Estimated by a model fitted to DFT

When P$_{\mathrm{O}}$-Al$_{\mathrm{Hf}}$ in monoclinic hafnium oxide (space group No. 14) is calculated with surrogate HSE06 (remark: shallow levels aren't counted), the (+4/+2) thermodynamic transition level above the valence band edge is 2.28 eV.
When Ti$_{\mathrm{Hf}}$-Mo$_{\mathrm{Si}}$ in hafnon (hafnium silicate) is calculated with ML-predicted HSE06 (remark: shallow levels aren't counted), the (-3/-4) thermodynamic transition level above the valence band edge is 7.19 eV.
We ran surrogate HSE06 on Na on Ga's site next to P on N's site in wurtzite GaN (space group P63mc) (remark: shallow levels aren't counted) and found that its (0/-1) thermodynamic transition level above the valence band edge is 1.18 eV.
We ran ML-HSE06 on Cl$_{\mathrm{i}}$-Sn$_{\mathrm{Ga}}$ in zincblende gallium arsenide (remark: shallow levels aren't counted) and found that its (+2/0) thermodynamic transition level above the valence band edge is 0.34 eV.
When Hf on Al's site next to Se on O's site in theta-Al2O3 (space group C2/m) is calculated with ML-predicted HSE06 (remark: shallow levels aren't counted), the (+3/+2) thermodynamic transition level above the valence band edge is 0.55 eV.
We ran ML-HSE06 on C on O's site next to Zn on Si's site in alpha-quartz SiO2 (space group P3221) (remark: shallow levels aren't counted) and found that its (-2/-3) thermodynamic transition level above the valence band edge is 6.63 eV.
We ran ML-estimated HSE06 on Li$_{\mathrm{i}}$-N$_{\mathrm{Si}}$ in diamond cubic silicon (remark: shallow levels aren't counted) and found that its (+1/0) thermodynamic transition level above the valence band edge is 0.01 eV.
We ran ML-HSE06 on Ga on N's site next to a vacancy of Al in wurtzite AlN (space group P63mc) (remark: shallow levels aren't counted) and found that its (+3/+2) thermodynamic transition level above the valence band edge is 1.62 eV.
We ran ML-predicted HSE06 on Fe$_{\mathrm{i}}$-V$_{\mathrm{Zn}}$ in wurtzite zinc oxide (space group No. 186) (remark: shallow levels aren't counted) and found that its (+2/+1) thermodynamic transition level above the valence band edge is 0.24 eV.
When Ni$_{\mathrm{i}}$-I$_{\mathrm{Ge}}$ in zincblende SiGe (space group No. 216) (ordered alloy) is calculated with ML-HSE06 (remark: shallow levels aren't counted), the (+2/+1) thermodynamic transition level above the valence band edge is 0.45 eV.
When Cl on O's site next to interstitial Fe in β-Ga2O3 (space group C2/m) is calculated with ML-estimated HSE06 (remark: shallow levels aren't counted), the (+3/+2) thermodynamic transition level above the valence band edge is 1.71 eV.
When W$_{\mathrm{Hf}}$-Ca$_{\mathrm{Hf}}$ in HZO (HfZrO$_{4}$) (space group No. 7) (ordered alloy) is calculated with ML-HSE06 (remark: shallow levels aren't counted), the (-3/-5) thermodynamic transition level above the valence band edge is 5.26 eV.
When K$_{\mathrm{i}}$-C$_{\mathrm{O}}$ in monoclinic zirconia is calculated with ML-estimated HSE06 (remark: shallow levels aren't counted), the (+1/-1) thermodynamic transition level above the valence band edge is 2.76 eV.
We ran surrogate HSE06 on a complex of vanadium in an interstitial position and a C substitutional on N in beta-silicon nitride (remark: shallow levels aren't counted) and found that its (0/-1) thermodynamic transition level above the valence band edge is 4.73 eV.
We ran surrogate HSE06 on Ti$_{\mathrm{Be}}$-Te$_{\mathrm{O}}$ in wurtzite beryllium oxide (remark: shallow levels aren't counted) and found that its (+1/0) thermodynamic transition level above the valence band edge is 5.22 eV.
We ran ML-HSE06 on La on Ca's site next to Si on Ca's site in CaF2 (space group Fm-3m) (remark: shallow levels aren't counted) and found that its (+3/+1) thermodynamic transition level above the valence band edge is 6.13 eV.